a-Si0.82Ge0.18O0.67N0.89
functional: ML-r²SCAN+rVV10
remark: a learned potential made the glass
Young's modulus of elasticity: 164 GPa

Ca4Al3InFe4Ge8 in No. 12
functional: ML-r²SCAN+rVV10, quasi-harmonic to first order
mean linear thermal expansion coefficient at 300 K from r2SCAN: 14 ppm/K